Machine-learning estimates, not calculations

## Fm-3m PbS(100) with a Pnma GaO2H(100) overlayer
ML-estimated r2SCAN+rVV10 results
work of separation: 0.33 J/m²

## Fd-3m Si(100) with a Pm-3n Nb3Sn(100) overlayer
ML-estimated r2SCAN+rVV10 results
remark: this method failed a lab check: work of separation
work of separation: 3.51 J/m²

## Fm-3m LiF(100) on I4/mmm Ba2HfS4(101)
ML-estimated r2SCAN+rVV10 results
work of separation: 0.32 J/m²

## P-421c Pd4S(100) with a Pnnm Pd2B(010) overlayer
ML-estimated r2SCAN+rVV10 results
work of separation: 3.18 J/m²

## P63/mmc Zr2InN(0001) with a Pm-3m Ti3InN(111) overlayer
ML-estimated r2SCAN+rVV10 results
work of separation: 4.25 J/m²

## P63/mmc Zr2N2S(0001) with a Fm-3m Cu(110) overlayer
ML-estimated r2SCAN+rVV10 results
remark: this method failed a lab check: work of separation
work of separation: 1.74 J/m²

## P-6m2 GaSe(0001) with a R-3c AlF3(10-11) overlayer
ML-estimated r2SCAN+rVV10 results
work of separation: 0.2 J/m²

## I4/m Nb4N5(100) on P63/mmc Re(10-10)
ML-estimated r2SCAN+rVV10 results
work of separation: 3.28 J/m²

## P-4m2 AlGaAs2(100) [zincblende (110)] on Fm-3m Li2Te(111)
ML-estimated r2SCAN+rVV10 results
work of separation: 0.45 J/m²

## P42/mnm SnO2(100) with a P6/mmm NbB2(0001) overlayer
ML-estimated r2SCAN+rVV10 results
remark: this method failed a lab check: work of separation
work of separation: 4.24 J/m²

## Fddd TiGe2(010) with an I4/mmm WSi2(110) overlayer
ML-estimated r2SCAN+rVV10 results
work of separation: 2.65 J/m²

## I41md TaAs(001) with a P-3m1 TiSe2(0001) overlayer
ML-estimated r2SCAN+rVV10 results
work of separation: 2 J/m²

## I41/a CaWO4(101) with a R-3m Bi(01-12) overlayer
ML-estimated r2SCAN+rVV10 results
remark: this method failed a lab check: work of separation
work of separation: 0.31 J/m²

## Pm-3m LaAlO3(100) with an I4/mmm Mn2Au(001) overlayer
ML-estimated r2SCAN+rVV10 results
remark: this method failed a lab check: work of separation
work of separation: 1.83 J/m²

## Pmmn Ag3Sn(100) with a Pnma PtSi(100) overlayer
ML-estimated r2SCAN+rVV10 results
work of separation: 2.11 J/m²

## P2/c ScNbO4(11-1) with a C2/m HgCdO2(100) overlayer
ML-estimated r2SCAN+rVV10 results
work of separation: 1.44 J/m²

## Pbcn MgTe2O5(010) with a Pm-3m CoAl(111) overlayer
ML-estimated r2SCAN+rVV10 results
remark: this method failed a lab check: work of separation
work of separation: 1.59 J/m²

## Fm-3m Ir(100) on R3m NiS(11-20)
ML-estimated r2SCAN+rVV10 results
work of separation: 3.15 J/m²

## Fd-3m LaNi2(111) with a P6/mmm YCo5(0001) overlayer
ML-estimated r2SCAN+rVV10 results
work of separation: 3.69 J/m²

## F-43m GaAs(110) with a P6/mmm YGa2(10-11) overlayer
ML-estimated r2SCAN+rVV10 results
remark: this method failed a lab check: work of separation
work of separation: 1.52 J/m²

## Fm-3m Li3Sb(111) with a Fddd RuAl2(001) overlayer
ML-estimated r2SCAN+rVV10 results
work of separation: 1.05 J/m²

## Fm-3m K2O(111) with a Fd-3m YRh2(111) overlayer
ML-estimated r2SCAN+rVV10 results
remark: this method failed a lab check: work of separation
work of separation: 1.56 J/m²

## Pnma Ca2Ge(001) with a P63/m Si3N4(10-10) overlayer
ML-estimated r2SCAN+rVV10 results
work of separation: 2.79 J/m²

## Fm-3m NbC(100) with a Fm-3m HoS(100) overlayer
ML-estimated r2SCAN+rVV10 results
work of separation: 1.47 J/m²

## P63/mmc Ti(0001) with a Pm-3m HoHg(110) overlayer
ML-estimated r2SCAN+rVV10 results
work of separation: 2.96 J/m²

## R-3m Ba3As2O8(0001) with a P-3m1 TiS2(0001) overlayer
ML-estimated r2SCAN+rVV10 results
work of separation: 0.32 J/m²

## P4/nmm InBi(102) on Pm-3m Pd3Sn(111)
ML-estimated r2SCAN+rVV10 results
work of separation: 1.65 J/m²

## P-4m2 InGaP2(112) [zincblende (110)] on Pbam Bi2Al4O9(100)
ML-estimated r2SCAN+rVV10 results
work of separation: 0.84 J/m²

## I4/mmm Ba2HfS4(001) with a Pnma PdGe(101) overlayer
ML-estimated r2SCAN+rVV10 results
remark: this method failed a lab check: work of separation
work of separation: 0.86 J/m²

## P42/mcm AgTaF6(001) with a R-3c Al2O3(01-12) overlayer
ML-estimated r2SCAN+rVV10 results
work of separation: 1.31 J/m²

## P6/mmm BaAg5(0001) on R-3m Bi2Te3(0001)
ML-estimated r2SCAN+rVV10 results
remark: this method failed a lab check: work of separation
work of separation: 0.81 J/m²

## Pm-3m TmIn3(110) on Cmcm ZrGe2(001)
ML-estimated r2SCAN+rVV10 results
work of separation: 1.71 J/m²